Surrogate-model predictions

ML-predicted HSE06 predicts that Mo on the Hf sublattice directly beside the Cr interstitial in monoclinic HfO2 (remark: shallow levels aren't counted) has a +2/+1 level, VBM-referenced of 3.02 eV.

estimated HSE06 predicts that a Be_Al substitution paired with a Na atom occupying an Al site in α-Al2O3 (remark: shallow levels aren't counted) has a transition level above valence band (-2/-3) of 2.69 eV.